Approximate values from a learned model for possibly hypothetical materials (not first-principles results)

Calculations on the (001) surface of SrTaCN in P4/nmm with ML-r²SCAN yield a specific surface energy of 0.54 J/m².

With ML-r²SCAN, we obtain for triclinic BaSc6Al2GeN10 in P1 a bulk modulus of 152 GPa.

Calculations on a (101) slab of triclinic FrCrF6 in P-1 with ML-r2SCAN+U+rVV10 yield a valence band maximum below the vacuum level of 8.21 eV.

Calculations on an AgTaO3/KNb0.75Ta0.25O3 heterostructure, coherently strained to (001)-oriented NaTa0.25Sb0.75O3 with an ML model of a dielectric-dependent hybrid + spin-orbit coupling (remark: this method failed a lab check) yield a band offset VBM(AgTaO3) − VBM(KTa0.25Nb0.75O3) of 0.80 eV.

Calculations on Mg2GaNbC4 in P2/m with ML-r²SCAN yield an unscreened plasma frequency of 3.82 eV.

With ML-r2SCAN with HSE06 band edges, we obtain for ScSb deposited on Si(001) (remark: this method failed a lab check) an electron injection barrier of 0.22 eV.

With ML-r2SCAN+rVV10, we obtain for a cubic HfO2(111)/orthorhombic MgB4(100) junction (remark: this method failed a lab check) an interface separation energy of 1.04 J/m².

With ML-r2SCAN+rVV10, we obtain for a (331) slab of cubic Lu2CoAg in Fm-3m a workfunction of 3.56 eV.